Machine-learning estimates, not calculations

cadmium(0001) on tantalum(V) nitride (110) (pseudobrookite structure)
functional: ML-predicted r2SCAN+rVV10
remark: this method failed its lab check
interface separation energy: 0.79 J/m2

Pm-3m TbZn(100) on Fm-3m Ca(111)
functional: ML-predicted r2SCAN+rVV10
work of separation per unit area: 1.54 J/m2

Pm-3m MgPd(110) covered by Pbcn ditungsten carbide (111)
functional: ML-predicted r2SCAN+rVV10
work of separation per unit area: 3.05 J/m2

P-3m1 titanium disulfide (0001) covered by I4_1/amd tin(101)
functional: ML-predicted r2SCAN+rVV10
remark: this method failed a lab check: work of separation
work of separation per unit area: 0.76 J/m2

Cmcm BaPd(010) covered by Pm-3m scandium trialuminide (100)
functional: ML-predicted r2SCAN+rVV10
work of separation per unit area: 1.16 J/m2

R-3m As(0001) on Fm-3m Pd(111)
functional: ML-predicted r2SCAN+rVV10
work of separation per unit area: 2.16 J/m2

C2/m Pt3Si(10-1) on R-3 CaSnO3(10-14)
functional: ML-predicted r2SCAN+rVV10
remark: this method failed a lab check: work of separation
work of separation per unit area: 1.79 J/m2

P6_222 tantalum digermanide (0001) covered by P6_3/mcm Ta5N6(0001)
functional: ML-predicted r2SCAN+rVV10
work of separation per unit area: 3.11 J/m2

Fm-3m Au(111) on P-3m1 Ag2F(01-11)
functional: ML-predicted r2SCAN+rVV10
work of separation per unit area: 1.67 J/m2

P6_3/mmc vanadium phosphide (10-10) covered by P4/mbm Nb3Si2(110)
functional: ML-predicted r2SCAN+rVV10
work of separation per unit area: 3.95 J/m2

I4/mmm TiAl3(101) on Fm-3m HfO2(110)
functional: ML-predicted r2SCAN+rVV10
remark: this method failed a lab check: work of separation
work of separation per unit area: 2.12 J/m2

Pt(111) on In2O3(110) (bixbyite structure)
functional: ML-predicted r2SCAN+rVV10
remark: this method failed a lab check: a work of adhesion's change between two substrates
interface separation energy: 1.62 J/m2

R-3m copper aluminum oxide (01-12) covered by Pm-3m Ti3AlC(100)
functional: ML-predicted r2SCAN+rVV10
remark: this method failed a lab check: work of separation
work of separation per unit area: 2.1 J/m2

R3c bismuth ferrite (11-20) covered by Pa-3 copper disulfide (110)
functional: ML-predicted r2SCAN+rVV10
remark: this method failed a lab check: work of separation
work of separation per unit area: 1.14 J/m2

I4/mcm Cr5B3(112) covered by I4/mcm copper dialuminide (101)
functional: ML-predicted r2SCAN+rVV10
work of separation per unit area: 3.93 J/m2

Cmcm barium zinc oxysulfide (010) covered by Fm-3m lead sulfide (100)
functional: ML-predicted r2SCAN+rVV10
work of separation per unit area: 0.43 J/m2

P3_121 selenium(10-10) covered by P-42_1m barium trisulfide (101)
functional: ML-predicted r2SCAN+rVV10
work of separation per unit area: 0.33 J/m2

P6_3mc magnesium telluride (10-10) covered by Cmc2_1 molybdenum diphosphide (111)
functional: ML-predicted r2SCAN+rVV10
remark: this method failed a lab check: work of separation
work of separation per unit area: 0.78 J/m2

I4_1/amd lutetium phosphate (100) covered by Fm-3m calcium(111)
functional: ML-predicted r2SCAN+rVV10
remark: this method failed a lab check: work of separation
work of separation per unit area: 1.12 J/m2

Fm-3m Ag(111) on Pm-3m YZn(100)
functional: ML-predicted r2SCAN+rVV10
work of separation per unit area: 2.39 J/m2

I4/mmm lanthanum oxytelluride (103) covered by Pmmn TaNi3(010)
functional: ML-predicted r2SCAN+rVV10
remark: this method failed a lab check: work of separation
work of separation per unit area: 2.1 J/m2

P6_3/mmc ZrNi3(10-11) covered by P4/mmm NbIr(100)
functional: ML-predicted r2SCAN+rVV10
work of separation per unit area: 4.98 J/m2

Pm-3m NbIr3(100) covered by P6_3/mmc holmium(10-10)
functional: ML-predicted r2SCAN+rVV10
work of separation per unit area: 4.98 J/m2

rhenium(0001) on titanium disilicide (010) (C54 structure)
functional: ML-predicted r2SCAN+rVV10
remark: this method has passed no lab check, and failed one on pairs that react
interface separation energy: 4.03 J/m2

P63/mmc Sr(10-11) on R-3m PtCoO2(11-20)
functional: ML-predicted r2SCAN+rVV10
work of separation per unit area: 2.66 J/m2

I-42d copper gallium diselenide (110) covered by Fm-3m triiron aluminide (110)
functional: ML-predicted r2SCAN+rVV10
remark: this method failed a lab check: work of separation
work of separation per unit area: 2 J/m2

Sr(001) on LaAlO3(10−14) (rhombohedral perovskite structure)
functional: ML-predicted r2SCAN+rVV10
remark: this method failed a lab check: a work of adhesion's change between two substrates
interface separation energy: 0.99 J/m2

Fdd2 Ba3P4(100) covered by Im-3m molybdenum(100)
functional: ML-predicted r2SCAN+rVV10
remark: this method failed a lab check: work of separation
work of separation per unit area: 3 J/m2

R3m nickel(II) sulfide (10-11) covered by Immm Nb3B4(001)
functional: ML-predicted r2SCAN+rVV10
work of separation per unit area: 3.47 J/m2

I-42d copper indium diselenide (110) covered by P4/mmm titanium aluminide (001)
functional: ML-predicted r2SCAN+rVV10
remark: this method failed a lab check: work of separation
work of separation per unit area: 2.95 J/m2

P4/mmm BaNb4O6(001) on R-3m KLaS2(10-14)
functional: ML-predicted r2SCAN+rVV10
remark: this method failed a lab check: work of separation
work of separation per unit area: 1.81 J/m2

Fd-3m LiGa(111) on Fm-3m Ag(111)
functional: ML-predicted r2SCAN+rVV10
work of separation per unit area: 1.26 J/m2